Calculated results with some random noise added

At the approximate hybrid DFT (HSE06) level, the V_Hf–H_i pair in monoclinic hafnium dioxide [P2_1/c] (remark: v_Hf(-4) may not be converged) shows a pair binding energy for (V_Hf–H_i) (q = -3) formed from V_Hf (q = -4) + H_i (q = +1) (positive if bound) of 2.83 eV.
At the approximate hybrid DFT (HSE06) level, the F_O–Sr_Hf pair in ordered Hf0.5Zr0.5O2 [Pc] (compositionally ordered alloy) shows a pair binding energy for (F_O–Sr_Hf) (q = -3) formed from F_O (q = -1) + Sr_Hf (q = -2) (positive if bound) of 0.48 eV.
At the approximate hybrid DFT (HSE06) level, N on O's site next to Zn on Ga's site in beta-Ga2O3 [C2/m] shows a pair binding energy for (N_O–Zn_Ga) (q = +3) formed from N_O (q = +4) + Zn_Ga (q = -1) (positive if bound) of 1.24 eV.
According to approximate hybrid DFT (HSE06), the Mg_Si–O_i pair in 4H-silicon carbide has a pair binding energy for (Mg_Si–O_i) (q = -1) formed from Mg_Si (q = -1) + O_i (q = 0) (positive if bound) of 1.63 eV.
According to approximate DFT (r2SCAN), interstitial Cl (Cl_i) diffusion in aluminum nitride [P6_3mc] (wurtzite, q=-1) (remark: r2SCAN's barrier changed by +0.32 eV from the smaller supercell to the larger, so it may not be converged in the cell's size) has an E_mig within the (0 0 1) plane of 1.33 eV.
At the approximate hybrid DFT (HSE06) level, the C_O–Zr_Si pair in α-quartz silicon dioxide (remark: C_O–Zr_Si(+4) has rearranged away from the named sites; C_O–Zr_Si(+4) may not be converged; C_O–Zr_Si(+3) has rearranged away from the named sites; C_O–Zr_Si(+3) may not be converged; the host may rearrange around C_O–Zr_Si(+4); a lower state of C_O–Zr_Si(+4) may be missing) shows a (4+/3+) thermodynamic transition level above the valence band edge of -0.06 eV.
At the approximate hybrid DFT (HSE06) level, Cl on O's site next to interstitial O in monoclinic ZrO2 [P21/c] (remark: Cl_O–O_i(+3) has rearranged away from the named sites) shows a (3+/+) thermodynamic transition level above the valence band edge of 0.9 eV.
According to approximate DFT (r2SCAN), interstitial Cl (Cl_i) diffusion in boron nitride [F-43m] (zinc-blende, q=-1) (remark: The final single points moved r2SCAN's barrier by +0.13 eV, so it depends on the k-points, or on which electronic state a run finds; At the highest saddle the closed shell isn't the lowest electronic state; If the spin changes on the way, to 2 unpaired electrons, the barrier in r2SCAN in the smaller cell could be as low as 2.69 eV) has a three-dimensional migration energy of 2.98 eV.
According to approximate DFT (r2SCAN), interstitial Mo (Mo_i) diffusion in aluminium oxide [R-3c] (corundum, q=+3, unpaired electrons: 3) (remark: 1 of the search's elastic bands or relaxations gave no result, which could hide a lower path) has a [0 0 1] migration barrier of 3.66 eV.
At the approximate hybrid DFT (HSE06) level, the Al_Ga–Zn_Ga pair in IGZO [P2/m] (compositionally ordered alloy) shows a pair binding energy for neutral pair from neutral constituents (positive if bound) of 0.97 eV.
According to approximate DFT (r2SCAN), interstitial Pt (Pt_i) diffusion in titania [I4_1/amd] (anatase, q=+2) has a three-dimensional migration energy of 1.58 eV.
According to approximate hybrid DFT (HSE06), the F_O–N_O pair in rutile germanium oxide (remark: F_O–N_O(+6) may not be converged; the host may rearrange around F_O–N_O(+6); N_O(+5) can rearrange into a lower defect; N_O(+5) may not be converged; the host may rearrange around N_O(+5)) has a pair binding energy for p-type limit, EF = Ev (positive if bound) of -0.85 eV.
At the approximate hybrid DFT (HSE06) level, O on P's site next to Si on In's site in zinc-blende InP [F-43m] shows a pair binding energy for (O_P–Si_In) (q = +2) formed from O_P (q = +1) + Si_In (q = +1) (positive if bound) of 0.16 eV.
At the approximate hybrid DFT (HSE06) level, P on C's site next to interstitial C in C [Fd-3m] shows a pair binding energy for (P_C–C_i) (q = +2) formed from P_C (q = +1) + C_i (q = +1) (positive if bound) of -0.1 eV.
According to approximate hybrid DFT (HSE06), In on Si's site next to Sn on Si's site in diamond cubic Si [Fd-3m] (remark: at or just beyond a band edge in HSE06) has a (+/0) thermodynamic transition level above the valence band edge of 0.06 eV.
According to approximate hybrid DFT (HSE06), S on O's site next to S on O's site in wurtzite ZnO [P63mc] (remark: the host may rearrange around S_O(+2)) has a pair binding energy for (S_O–S_O) (q = +2) formed from S_O (q = 0) + S_O (q = +2) (positive if bound) of 0.64 eV.
At the approximate DFT (r2SCAN) level, interstitial As (As_i) diffusion in calcium fluoride [Fm-3m] (fluorite-type, q=-1) shows an E_mig within the (1 1 1) plane of 0.2 eV.
At the approximate hybrid DFT (HSE06) level, the In_Ge–V_Ge pair in diamond-cubic germanium shows a pair binding energy for n-type limit, EF = Ec (positive if bound) of 1.02 eV.
According to approximate hybrid DFT (HSE06), Al on In's site next to N on O's site in bixbyite In2O3 [Ia-3] has a pair binding energy for (Al_In–N_O) (q = +1) formed from Al_In (q = 0) + N_O (q = +1) (positive if bound) of 0.68 eV.
According to approximate hybrid DFT (HSE06), the Al_Ga–Ca_Ga pair in wurtzite gallium(III) nitride has a (+/0) thermodynamic transition level above the valence band edge of 0.02 eV.
According to approximate hybrid DFT (HSE06), interstitial Cr (Cr_i) diffusion in stannic oxide [P4_2/mnm] (rutile, q=+3, unpaired electrons: 3) (remark: By the program's test, r2SCAN's top is a crossing of two electronic states, and not a smooth saddle) has a [0 0 1] migration barrier of 1.75 eV.